# ML estimates (not first-principles results)

With ML-r²SCAN, we obtain for CuOCN (P6<sub>3</sub>mc) a largest longitudinal e of 0.12 C/m². Calculations on SnBeAg<sub>2</sub>Se<sub>4</sub> (I-4) with ML-r²SCAN yield a largest longitudinal e of 0.26 C/m². Calculations on Ti<sub>4</sub>La<sub>5</sub>O<sub>16</sub> (P1) with ML-r2SCAN+U and PBEsol+U yield a largest longitudinal e of 2.90 C/m². Calculations on NbTl<sub>3</sub>Se<sub>4</sub> (I-43m) with ML-r2SCAN+rVV10 and r2SCAN yield a largest longitudinal e of 0.62 C/m². Calculations on BaAs<sub>2</sub>Se<sub>4</sub> (Cc) with ML-r2SCAN+rVV10 and r2SCAN yield a largest longitudinal e of 0.53 C/m². Calculations on Rh<sub>4</sub>AlLiO<sub>8</sub> (F-43m) with ML-r²SCAN yield a largest longitudinal e of 0.09 C/m². With ML-r2SCAN+rVV10 and r2SCAN, we obtain for Mg<sub>3</sub>La<sub>2</sub>Ca<sub>9</sub>Sr<sub>3</sub>Sb<sub>9</sub>As<sub>3</sub> (Cmc2<sub>1</sub>) a largest longitudinal e of 0.19 C/m². With ML-r2SCAN+rVV10 and r2SCAN, we obtain for Ga2Si2O5(OCs)4 (P1) a largest longitudinal e of 0.13 C/m². With ML-r2SCAN+rVV10 and r2SCAN, we obtain for VAg<sub>3</sub>Se<sub>4</sub> (Cc) a largest longitudinal e of 0.23 C/m². Calculations on ZnSeCN (R3m) with ML-r²SCAN yield a largest longitudinal e of 0.15 C/m². With ML-r²SCAN, we obtain for HfZnBa<sub>2</sub>S<sub>5</sub> (Cmc2<sub>1</sub>) a largest longitudinal e of 0.32 C/m². Calculations on NaCuI2 (P3m1) with ML-r2SCAN+rVV10 and r2SCAN yield a largest longitudinal e of 0.23 C/m².